Approximate values from a learned model for real and hypothetical materials (not simulated directly).

When Al$_{3}$Zr/HfSiO$_{4}$ is calculated with ML-DFT-r2SCAN (remark: a learned potential made the glass), the unrelaxed work of separation is 1.2 J/m². We ran ML-DFT-r2SCAN on BeSr/HfSiO$_{4}$ (remark: a learned potential made the glass) and found that its unrelaxed work of separation is 2.5 J/m². We ran ML-DFT-r2SCAN on Tc$_{3}$Sb/Al$_{2}$O$_{3}$ (remark: a learned potential made the glass) and found that its unrelaxed work of separation is 0.4 J/m². We ran ML-DFT-r2SCAN on AlSn/HfO$_{2}$ (remark: a learned potential made the glass) and found that its unrelaxed work of separation is 1.5 J/m². When crystalline ZrTiC$_{2}$/HfO$_{2}$, interfacial oxygen 4.5 nm⁻² is calculated with ML-DFT-r2SCAN (remark: a learned potential made the glass), the unrelaxed work of separation is 3.7 J/m². When crystalline Ti$_{3}$AlN$_{4}$/HfSiO$_{4}$ is calculated with ML-DFT-r2SCAN (remark: a learned potential made the glass), the unrelaxed work of separation is 1.2 J/m². When Mo$_{3}$Sc/Al$_{2}$O$_{3}$ is calculated with ML-DFT-r2SCAN (remark: a learned potential made the glass), the unrelaxed work of separation is 3.3 J/m². We ran ML-DFT-r2SCAN on crystalline Cd/Al$_{2}$O$_{3}$ (remark: a learned potential made the glass) and found that its unrelaxed work of separation is 0.4 J/m². When crystalline W$_{3}$TiN$_{4}$/ZrO$_{2}$, interfacial oxygen 7 nm⁻² is calculated with ML-DFT-r2SCAN (remark: a learned potential made the glass), the unrelaxed work of separation is 4.4 J/m². We ran ML-DFT-r2SCAN on YMo/ZrO$_{2}$ (remark: a learned potential made the glass) and found that its unrelaxed work of separation is 3.9 J/m². When crystalline Ni$_{3}$Al/SiO$_{2}$ is calculated with ML-DFT-r2SCAN (remark: a learned potential made the glass), the unrelaxed work of separation is 0.7 J/m². We ran ML-DFT-r2SCAN on crystalline W$_{3}$Zn/Al$_{2}$O$_{3}$ (remark: a learned potential made the glass) and found that its unrelaxed work of separation is 2.4 J/m². We ran ML-DFT-r2SCAN on largely disordered OsPb/HfO$_{2}$ (remark: a learned potential made the glass) and found that its unrelaxed work of separation is 0.4 J/m². We ran ML-DFT-r2SCAN on Ba$_{3}$Rh/SiO$_{2}$ (remark: a learned potential made the glass) and found that its unrelaxed work of separation is 2.4 J/m². We ran ML-DFT-r2SCAN on BiIn/HfO$_{2}$, interfacial oxygen 4.5 nm⁻² (remark: a learned potential made the glass) and found that its unrelaxed work of separation is 2.5 J/m². When crystalline ZrC/Al$_{2}$O$_{3}$, interfacial oxygen 2 nm⁻² is calculated with ML-DFT-r2SCAN (remark: a learned potential made the glass), the unrelaxed work of separation is 3.2 J/m².